Formula	Space group	System	Method	Remark	Result
BiGaO3/bismuth scandate heterostructure on BiSc0.5In0.5O3(001)	-	-	an ML model of a dielectric-dependent hybrid + spin-orbit coupling	this method failed a lab check	electron barrier from the first layer into the second 0.44 eV
Co	Im-3m	dilute Al solute	ML-DFT-r2SCAN	-	heat of solution from its element -1.02 eV